These calculated values have been blurred a little, so none is exact

{"formula": "Hf0.5Zr0.5O2 in hafnia's polar orthorhombic form, with Hf and Zr in alternate (001) planes", "case": "Ta atom occupying a Hf site next to an Y_Hf substitution", "xc": "approximate HSE06", "remark": "some electrons of Ta_Hf–Y_Hf(-4) may be the host's own", "transition level above valence band (-1/-4) [eV]": 5.02}
{"formula": "monoclinic ZrO2", "case": "Ta-on-Zr substitution and one Ge atom in place of a host Zr atom side by side", "xc": "approximate HSE06", "E(+2/+1) − E_VBM [eV]": 0.48}
{"formula": "α-Al2O3", "sg": "R-3c", "case": "H at an interstitial site and a vacant O site side by side", "xc": "approximate HSE06", "remark": "the atom fills the vacancy", "+1/-1 thermodynamic level (from VBM) [eV]": 6.89}
{"formula": "monoclinic HfO2", "case": "Al_Hf-Mg_Hf pair", "xc": "approximate HSE06", "remark": "the host may rearrange around Al_Hf–Mg_Hf(-1)", "-1/-3 thermodynamic level (from VBM) [eV]": 2.19}
{"formula": "β-Si3N4", "case": "Ti on Si's site next to a vacancy of N", "xc": "approximate HSE06", "transition level above valence band (-2/-3) [eV]": 5.72}
{"formula": "2H-WSe2", "sg": "P63/mmc", "case": "N atom occupying a Se site paired with a N atom occupying a Se site", "xc": "approximate HSE06", "remark": "N_Se–N_Se(-1) has its parts in two layers", "ε(0/-1) referenced to the valence band edge [eV]": 0.71}